These calculated values have been blurred a little, so none is exact

| crystal | space group | case | method | remark | result |
|---|---|---|---|---|---|
| alpha-Al2O3 | - | Hf substituting for Al directly beside a vacancy left by a missing O atom | approximate HSE06 | - | depth of the +1/0 level below the CBM 2.72 eV |
| c-Si | - | extra O atom between lattice sites as a nearest neighbour of a single Pt atom replacing Si | approximate HSE06 | - | +1/0 level below the conduction band minimum 1.23 eV |
| alpha-Ge | - | As on Ge's site next to a vacancy of Ge | approximate HSE06 | - | CBM-referenced depth of ε(0/-1) 0.61 eV |
| polar orthorhombic HfO2 | - | Sc_Hf substitution beside substitutional fluorine on the oxygen sublattice | approximate HSE06 | - | transition level below conduction band (0/-2) 0.13 eV |
| cubic In2O3 | - | N on O's site | approximate HSE06 | - | transition level below conduction band (0/-1) 0.29 eV |
| InGaZnO4 | P2/m | Ga substituting for Zn with a vacancy left by a missing O atom as its nearest neighbour, an ordered alloy | approximate HSE06 | - | depth of the +3/+1 level below the CBM 0.24 eV |
| monoclinic ZrO2 | P21/c | Cl occupying one O site next to one C atom in place of a host O atom | approximate HSE06 | a level of C_O–Cl_O may be missing | energy of the -1/-2 transition below the conduction band bottom 0.15 eV |
| HfZrO4 | Pc | C-on-O substitution with N substituting for O as its nearest neighbour, an ordered alloy | approximate HSE06 | a level of C_O–N_O may be missing | transition level below conduction band (0/-1) 1.97 eV |
| cubic diamond (C) | - | single P atom replacing C paired with one H atom in an interstitial position at nearest-neighbour distance | approximate HSE06 | P_C–H_i(+2) is lower with its parts further apart | energy of the +2/+1 transition below the conduction band bottom 4.38 eV |
| β-Si3N4 | P63/m | C on the Si site paired with P substituting for Si | approximate HSE06 | C_Si–P_Si(-5) can rearrange into a lower defect; C_Si–P_Si(-5) has rearranged away from the named sites; the host may rearrange around C_Si–P_Si(-5); C_Si–P_Si(-5) may not be converged; some electrons of C_Si–P_Si(-5) may be the host's own | -3/-5 level below the conduction band minimum 0.77 eV |
| wurtzite AlN | - | Fe substituting for Al | approximate HSE06 | - | CBM-referenced depth of ε(0/-1) 2.41 eV |
| ZB InP | - | 1NN complex of Mg occupying one In site with Be substituting for In | approximate HSE06 | - | 0/-2 transition level relative to the CBM (downward) 1 eV |
| bixbyite Sc2O3 | - | F_O-N_O complex | approximate HSE06 | the host may rearrange around F_O–N_O(+5) | CBM-referenced depth of ε(+5/+3) 4.54 eV |
| α-quartz SiO2 | - | B substituting for Si next to Mg substituting for Si | approximate HSE06 | - | ε(0/-1) measured down from the conduction band edge 4.94 eV |